Machine-learning estimates, not calculations

crystal  symmetry  system  theory  remark  result
2H-MoS2  P63/mmc  nearest-neighbour pair of the In_Mo substitutional defect and one Ti atom in place of a host Mo atom  ML-predicted HSE06  shallow levels aren't counted  thermodynamic charge transition level (-2/-3) from the valence band 0.98 eV
rock-salt MgO  -  nearest-neighbour pair of Ga substituting for Mg and an extra Cl atom between lattice sites  surrogate HSE06  -  binding energy at E_F = mid-gap 0.21 eV
ZnO  -  -2 state of the interstitial C atom, wurtzite  ML-r2SCAN  -  rate-limiting migration barrier 1.4 eV
cubic In2O3  -  substitutional Ge on the In site directly beside the Ba-on-In substitution  ML-predicted HSE06  shallow levels aren't counted  CBM-referenced depth of ε(+1/0) 1.93 eV